# Estimates from a network trained on simulations for materials that may not exist (not simulated directly)

When P63/mmc TiSe(10-10) on F-43m CuBr(110) is calculated with ML-r2SCAN+rVV10 (remark: this method failed a lab check), the work of separation is 0.71 J/m².
We ran ML-r²SCAN on amorphous SiO2/HfO2 with an oxide layer of 50% Ge and 50% Y (remark: a learned potential made the glass; this method failed a lab check; the HfO2 is largely crystalline) and found that its threshold shift is -0.190 V.
When KCdBr<sub>3</sub> in Cmcm, no. 63 is calculated with ML-HSEsol (remark: without LO-TO splitting), the highest zone-center phonon frequency is 183 cm⁻¹.
We ran ML-r2SCAN+rVV10 on a stack of two SrO monolayers (remark: this method failed a lab check) and found that its work of separation is 0.398 J/m².
We ran ML-r²SCAN on La<sub>2</sub>CoSn<sub>2</sub> in C2/m, no. 12 and found that its formation energy is -0.62 eV per atom.
When NiC<sub>4</sub>N<sub>6</sub> in P4<sub>2</sub>/mnm, no. 136 is calculated with ML-r2SCAN and HSE06, the electronic permittivity is 2.76.
When Pt<sub>3</sub>Sn deposited on 3C-SiC(110) is calculated with ML-r2SCAN with HSE06 band edges (remark: this method failed a lab check), the electron barrier is 0.61 eV.
We ran ML-r²SCAN on MgCu<sub>8</sub>SnMo<sub>3</sub>S<sub>16</sub> in I-42m, no. 121 and found that its static dielectric constant is 7.5.
We ran ML-r2SCAN+U and HSE06 on LiMn<sub>2</sub>VSb<sub>2</sub>Cl<sub>12</sub> in P2<sub>1</sub>/m, no. 11 and found that its electronic permittivity is 3.61.
We ran ML-r²SCAN on the Sc–Ca antisite pair in CaScZn<sub>10</sub> in Pmmm, no. 47 (charge: 0) and found that its energy to exchange two nearby atoms is 0.33 eV.
We ran ML-r2SCAN+rVV10 with HSE06 band edges on CuZn(110) on SiO2(100) (rutile structure) and found that its electron barrier is 2.44 eV.
We ran ML-GGA-PBEsol on La<sub>2</sub>Zn<sub>2</sub>Ga in Pmmm, no. 47 and found that its formation energy is -0.42 eV per atom.
When I41/amd HfSiO4(110) on C2/c LuNbO4(110) is calculated with ML-r2SCAN+rVV10 with HSE06 band edges, the valence offset (film less substrate) is -1.20 eV.
We ran ML-r²SCAN on Pd<sub>3</sub>Ga(1 0 1) in I4/mmm, no. 139 and found that its surface energy is 1.61 J/m².
We ran ML-r²SCAN on Ca at the Al position in Al<sub>2</sub>O<sub>3</sub> in R-3c, no. 167 (remark: further charges may be stable) and found that its transition level above valence band (+1/0) is 0.69 eV.
We ran ML-r²SCAN on Li5InO4 in P2/m and found that its bulk modulus is 99 GPa.